Properties predicted by machine learning (not calculations):

Formula  Method  Valence offset (film less substrate) [eV]
BeO(10$\bar{1}$0)/KF(100) stack  ML-r2SCAN+rVV10 with HSE06 band edges  2.0
SnS(100)/cubic CdS(111)A stack  ML-r2SCAN+rVV10 with HSE06 band edges  1.0
hexagonal MoS$_{2}$(0001)/La$_{2}$O$_{2}$Se(0001) stack  ML-r2SCAN+rVV10 with HSE06 band edges  -0.6
Fdd2 PtF4(010) on Fd-3m C(111)  ML-r2SCAN+rVV10 with HSE06 band edges  0.3
InOF(101)/PbClF(001) stack  ML-r2SCAN+rVV10 with HSE06 band edges  -0.5
Pnma BeAl2O4(101) on P21/c TaON(11-1)  ML-r2SCAN+rVV10 with HSE06 band edges  -1.5
P-62m CaAgP(10-10) on P4/nmm CaHCl(001)  ML-r2SCAN+rVV10 with HSE06 band edges  4.2
Pm-3m K3OI(100) on R-3m TlSbTe2(10-14)  ML-r2SCAN+rVV10 with HSE06 band edges  -1.3
Pnma YScO3(110) on Fm-3m KH(110)  ML-r2SCAN+rVV10 with HSE06 band edges  -0.8
LaAsTe(101)/ZnO(11$\bar{2}$0) stack  ML-r2SCAN+rVV10 with HSE06 band edges  2.4
LiCl(100)/LaCuOS(102) stack  ML-r2SCAN+rVV10 with HSE06 band edges  -3.2
CsICl$_{2}$(11$\bar{2}$0)/SrTe(100) stack  ML-r2SCAN+rVV10 with HSE06 band edges  -2.2
RbF(100)/YF$_{3}$(010) stack  ML-r2SCAN+rVV10 with HSE06 band edges  1.4
NaBr(100)/AlAs(110) stack, fit 2  ML-r2SCAN+rVV10 with HSE06 band edges  -2.4
Cs$_{2}$GeF$_{6}$(111)/CaMg$_{2}$As$_{2}$(0001) stack, fit 2  ML-r2SCAN+rVV10 with HSE06 band edges  -7.2
LiF(100)/CdZnTe$_{2}$(001) [zincblende (100)] stack  ML-r2SCAN+rVV10 with HSE06 band edges  -5.3